Machine-learning estimates, not calculations

Formula, Method, Remark, Work of separation [J m⁻²]
hexagonal Pt2Si3(10-10)/body-centered cubic niobium(100) junction, surrogate r2SCAN+rVV10, -, 4.07
Pb(001) on CdF2(111) (fluorite structure), surrogate r2SCAN+rVV10, this method failed a lab check: a work of adhesion's change between two substrates, 0.56
cubic LaRh2(100)/C49 hafnium digermanide (001) junction, surrogate r2SCAN+rVV10, -, 3.14
cubic gallium nitride (111)A/hexagonal molybdenum ditelluride (0001) junction, surrogate r2SCAN+rVV10, -, 0.57
hexagonal chromium antimonide (0001)/cubic carbon(111) junction, surrogate r2SCAN+rVV10, this method failed a lab check: work of separation, 3.97
P63/mcm Sc5Si3(10-10) on I4/mmm In(110), surrogate r2SCAN+rVV10, -, 2.15
silica(001) [I-42d]/t-HfO2(001) junction, surrogate r2SCAN+rVV10, -, 2.91
CaF2-type nickel disilicide (111)/MgCu2-type ScNi2(111) junction, surrogate r2SCAN+rVV10, -, 3.84
γ-Ni(110)/cubic sodium bromide (100) junction, surrogate r2SCAN+rVV10, this method failed a lab check: work of separation, 0.67
tetragonal Ba2Nb5O9(001)/tetragonal SrNb4O6(001) junction, surrogate r2SCAN+rVV10, -, 2.65
K(110) on La2O3(0001) (A-type sesquioxide structure), surrogate r2SCAN+rVV10, this method failed a lab check: a work of adhesion's change between two substrates, 0.38
tetragonal Mo5Ge3(100)/tetragonal hafnium dihydride (112) junction, surrogate r2SCAN+rVV10, -, 2.31
Si-terminated pentatungsten trisilicide (110) (W5Si3 type)–ruthenium aluminide (110) interface, surrogate r2SCAN+rVV10, "this method has passed no lab check, and failed one on pairs that react", 3.93
nickel disilicide (111) (fluorite type)–hafnium(0001) interface, surrogate r2SCAN+rVV10, "this method has passed no lab check, and failed one on pairs that react", 3.67
orthorhombic IrGe(001)/hexagonal magnesium telluride (10-10) junction, surrogate r2SCAN+rVV10, this method failed a lab check: work of separation, 0.94
hexagonal zinc(0001)/orthorhombic distrontium germanide (001) junction, surrogate r2SCAN+rVV10, this method failed a lab check: work of separation, 1.33